Estimated by a model fitted to DFT

1. Pt(111)/Ti-terminated TiB2(0001) (aluminium diboride type): ML-predicted r²SCAN+rVV10 (remark: this method has passed no lab check, and failed one on pairs that react) work of separation W_sep 6.38 J/m2
2. P6/mmm YCo5(10-10) on R-3 CaPdF6(01-12): ML-predicted r²SCAN+rVV10 (remark: this method failed a lab check: work of separation) work of separation W_sep 5.3 J/m2
3. hexagonal TaSi2(10-10)/tetragonal InBi(001): ML-predicted r²SCAN+rVV10 work of separation W_sep 1.22 J/m2
4. cubic LaZn(110)/ε-GaSe(0001): ML-predicted r²SCAN+rVV10 (remark: this method failed a lab check: work of separation) work of separation W_sep 0.68 J/m2
5. tetragonal NbTe4(110)/tetragonal SnO(001): ML-predicted r²SCAN+rVV10 (remark: this method failed a lab check: work of separation) work of separation W_sep 0.23 J/m2
6. P63/mmc Be(10-10) on P63mc InN(0001)A: ML-predicted r²SCAN+rVV10 (remark: this method failed a lab check: work of separation) work of separation W_sep 3.12 J/m2
7. body-centered tetragonal Pa(101)/tetragonal CuInSe2(110): ML-predicted r²SCAN+rVV10 (remark: this method failed a lab check: work of separation) work of separation W_sep 2.39 J/m2
8. hexagonal Be(10-11)/cubic ScAl3(110): ML-predicted r²SCAN+rVV10 work of separation W_sep 2.66 J/m2
9. Fd-3m Lu2Sn2O7(110) on P4/nmm LaOF(100): ML-predicted r²SCAN+rVV10 work of separation W_sep 1.26 J/m2
10. Cmcm BaPdS2(110) on P63/mmc MoSe2(0001): ML-predicted r²SCAN+rVV10 work of separation W_sep 0.36 J/m2
11. half-Heusler LiAlSi(110)/orthorhombic SrSnO3(001): ML-predicted r²SCAN+rVV10 work of separation W_sep 2.15 J/m2
12. P-3m1 Sc2C(0001) on I41/a CaZnF4(101): ML-predicted r²SCAN+rVV10 (remark: this method failed a lab check: work of separation) work of separation W_sep 2.95 J/m2
13. Fd-3m Fe3O4(111) on Pm-3m YZn(111): ML-predicted r²SCAN+rVV10 work of separation W_sep 2.83 J/m2
14. GdFeO3-type SrRuO3(010)/cubic ZnS(110): ML-predicted r²SCAN+rVV10 (remark: this method failed a lab check: work of separation) work of separation W_sep 0.62 J/m2
15. B2 PrHg(100)/defect chalcopyrite ZnAl2Te4(100): ML-predicted r²SCAN+rVV10 (remark: this method failed a lab check: work of separation) work of separation W_sep 1.71 J/m2
16. face-centered cubic Rh(110)/rhombohedral AlF3(01-12): ML-predicted r²SCAN+rVV10 (remark: this method failed a lab check: work of separation) work of separation W_sep 0.44 J/m2
17. cubic C(100)/rhombohedral AlF3(01-12): ML-predicted r²SCAN+rVV10 work of separation W_sep 0.43 J/m2
18. Pmmn Cu3Sn(021) on Fm-3m CsH(100): ML-predicted r²SCAN+rVV10 (remark: this method failed a lab check: work of separation) work of separation W_sep 0.81 J/m2
19. orthorhombic TiSi(110)/tetragonal BaO2(001): ML-predicted r²SCAN+rVV10 (remark: this method failed a lab check: work of separation) work of separation W_sep 2.83 J/m2
20. hexagonal TaB2(0001)/MgCu2-type HfMo2(110): ML-predicted r²SCAN+rVV10 work of separation W_sep 4.93 J/m2
21. trigonal Li2CeP2(0001)/trigonal CaCd2Sb2(0001): ML-predicted r²SCAN+rVV10 work of separation W_sep 0.65 J/m2
22. Im-3m Ta(110) on Pna21 MgGeN2(100): ML-predicted r²SCAN+rVV10 (remark: this method failed a lab check: work of separation) work of separation W_sep 3.1 J/m2
23. tetragonal Ta2B(101)/chalcopyrite CuBS2(103): ML-predicted r²SCAN+rVV10 (remark: this method failed a lab check: work of separation) work of separation W_sep 3.15 J/m2
24. monoclinic TaSe3(001)/cubic Ta3Al2C(110): ML-predicted r²SCAN+rVV10 work of separation W_sep 2.07 J/m2
25. cubic TiW(110) [bcc (110)]/cubic LaRu2(110): ML-predicted r²SCAN+rVV10 work of separation W_sep 4.52 J/m2
26. cubic ZrOS(110)/tetragonal Cu2HgGeS4(001): ML-predicted r²SCAN+rVV10 work of separation W_sep 0.57 J/m2
27. cubic YPd3(111)/face-centered cubic Al(111): ML-predicted r²SCAN+rVV10 work of separation W_sep 3.36 J/m2
28. hexagonal Nb5N6(10-12)/monoclinic Ta6S(001): ML-predicted r²SCAN+rVV10 work of separation W_sep 4.82 J/m2
29. Ni(111) on Ga2O3(100) (β-gallia structure): ML-predicted r²SCAN+rVV10 (remark: this method failed a lab check: a work of adhesion's change between two substrates) work of separation W_sep 1.25 J/m2
30. t-ZrO2(100)/cubic SrF2(110): ML-predicted r²SCAN+rVV10 work of separation W_sep 1.07 J/m2
31. Sc(0001) on SiO2(001) (α-cristobalite structure): ML-predicted r²SCAN+rVV10 (remark: this method failed a lab check: a work of adhesion's change between two substrates) work of separation W_sep 3.24 J/m2
32. tetragonal MnIr(112)/cubic RuSi(110): ML-predicted r²SCAN+rVV10 (remark: this method failed a lab check: work of separation) work of separation W_sep 4.25 J/m2